Machine-learning estimates, not calculations

compound; method; remark; W_sep [J/m^2]
WC-type MoP(10-10)/cubic Mo3Si(100) interface; surrogate r2SCAN+rVV10; -; 3.65
D0a TaNi3(010)/cubic NiAl(111) interface; surrogate r2SCAN+rVV10; -; 4.29
β-Ta2N(10-10)/SiC(110) (F-43m) interface; surrogate r2SCAN+rVV10; this method failed a lab check: work of separation; 3.79
half-Heusler LiZnN(110)/orthorhombic Ca3VN3(001) interface; surrogate r2SCAN+rVV10; -; 1.52
I41/amd CaCrO4(100) on P-3m1 HfS2(0001); surrogate r2SCAN+rVV10; -; 0.29
film of Na(110) on CaSnO3(001); surrogate r2SCAN+rVV10; this method failed a lab check: a work of adhesion's change between two substrates; 1.33
orthorhombic P(010)/SnSe(100) (Pnma) interface; surrogate r2SCAN+rVV10; -; 0.37
cubic DyH2(111)/cubic ZrN(100) interface; surrogate r2SCAN+rVV10; -; 1.66
P6/mmm AlB2(10-11) on P63/mmc MoS2(0001); surrogate r2SCAN+rVV10; this method failed a lab check: work of separation; 0.46
trigonal Ni2In3(0001)/C15 YRh2(100) interface; surrogate r2SCAN+rVV10; -; 3.08
Fm-3m Co(110) on R-3m Bi4Se3(0001); surrogate r2SCAN+rVV10; -; 1.93
Pt(111) on TiO2(110) (brookite structure); surrogate r2SCAN+rVV10; this method failed a lab check: a work of adhesion's change between two substrates; 0.86